Rough figures, taken from calculations and perturbed at random

Calculations on the (Ti_{Hf}–S_{O}) defect complex in m-hafnium oxide with approximate HSE (remark: S_O–Ti_Hf(+6) may not be converged; the host may rearrange around S_O–Ti_Hf(+6)) yield a transition level ε(+4/+6) measured from the VBM of 1.21 eV.